Machine-learning estimates, not calculations

We ran ML-HSE06 on the C_F-S_F complex in α-CaF2 and found that its association energy for C_F(+1) + S_F(0) → C_F–S_F(+1) is 3.84 eV.
We ran ML-estimated r2SCAN on Pd in interstitial configuration in charge state 0 in GaP (F-43m) (zinc-blende) and found that its kinetic barrier to long-range diffusion is 0.51 eV.
When the first-neighbour pair formed by substitutional Cd on the Hf site and a single Li interstitial in HfZrO4 (Pc) (an ordered alloy) is calculated with surrogate HSE06 (remark: shallow levels aren't counted), the ε(-1/-3) − E_V is 5.29 eV.
We ran ML-estimated HSE06 on P on Si's site next to interstitial C in silicon (remark: shallow levels aren't counted) and found that its transition level above valence band (0/-1) is 0.89 eV.
When Mn on Si's site next to a vacancy of N in β-Si3N4 is calculated with surrogate HSE06, the fixed-charge binding energy for Mn_Si(-1) + v_N(-1) → Mn_Si–v_N(-2) is 2.33 eV.
We ran estimated HSE06 on molybdenum at a gallium site next to a lithium interstitial in zinc-blende GaAs and found that its fixed-charge binding energy (q = +2) is -0.16 eV.
We ran ML-estimated HSE06 on the Li_Ga substitutional defect directly beside the Ta-on-Ga substitution in monoclinic Ga2O3 (remark: shallow levels aren't counted) and found that its transition level for +2/+1 relative to the VBM is 0.58 eV.
When Au in interstitial configuration in charge state -1 in GaN (P63mc) (wurtzite) is calculated with estimated HSE06, the diffusion barrier is 0.89 eV.
When Pt interstitial in charge state 0 in SnO (tetragonal) is calculated with surrogate r2SCAN, the migration enthalpy is 0.85 eV.
We ran estimated HSE06 on cobalt in place of one silicon atom next to tellurium in place of one carbon atom in 4H-SiC and found that its binding energy for Co_Si(-2) + Te_C(+1) → Co_Si–Te_C(-1) is 2.4 eV.
When La_Zn with a neighbouring V_Zn carrying total charge -1 in ZnTe (F-43m) (zinc-blende) is calculated with ML-r2SCAN, the long-range migration barrier is 1.61 eV.
We ran ML-estimated HSE06 on interstitial H as a nearest neighbour of one Nb atom in place of a host Cd atom in zinc-blende CdTe and found that its energy gain upon Nb_Cd(+1) + H_i(+1) → Nb_Cd–H_i(+2) is -0.12 eV.
When the Ga_O-V_O complex in m-ZrO2 is calculated with surrogate HSE06 (remark: shallow levels aren't counted), the thermodynamic charge transition level (+5/+3) from the valence band is 2.33 eV.
When the La_Al-V_Al pair [-3] in AlAs (F-43m) (zinc-blende) is calculated with surrogate r2SCAN, the migration energy is 2.34 eV.
We ran ML-HSE06 on the C_i defect paired with Zn substituting for In at nearest-neighbour distance in bixbyite In2O3 and found that its binding energy (attraction positive) for Zn_In(-1) + C_i(+2) → Zn_In–C_i(+1) is 1.87 eV.
When C on Se's site next to interstitial H in 2H-WSe2 is calculated with surrogate HSE06, the complex binding energy, C_Se(-1) + H_i(0) → C_Se–H_i(-1) is 2.91 eV.